| Formula | Functional | Remark | Energy of formation ΔEf [eV/atom] |
|---|---|---|---|
| melt-quenched amorphous zinc indium gallium tin oxide (Zn0.72In0.14Ga0.09Sn0.05O1.165) | ML-r²SCAN+rVV10 | a learned potential made the glass | -1.64 |